At the ML-r2SCAN level, rhombohedral Hf4F3N (No. 166) shows an elastic constant C33 of 124 GPa.
At the ML-r2SCAN level, orthorhombic La2Co2SiC (No. 71) shows an elastic constant C33 of 133 GPa.
At the ML-r2SCAN level, tetragonal Sr-Pd-Pt-Ga compound Sr2PdPt3Ga4 (No. 115) shows an elastic constant C33 of 131 GPa.
According to ML-r2SCAN+rVV10, monoclinic Au2Sb2Se6 (No. 12) has an elastic constant C33 of 46 GPa.
At the ML-r2SCAN level, orthorhombic Os-Ni-Au compound Os2NiAu (No. 47) shows an elastic constant C33 of 398 GPa.
According to ML-r2SCAN+U, monoclinic nickel tin fluoride Ni2SnF8 (No. 12) has an elastic constant C33 of 141 GPa.
At the ML-r2SCAN level, Ca9Sc9Al6Te2S2 (C2/m) shows an elastic constant C33 of 84 GPa.
According to ML-r2SCAN, rhombohedral La6Mg24CrSb2Te (No. 160) has an elastic constant C33 of 75 GPa.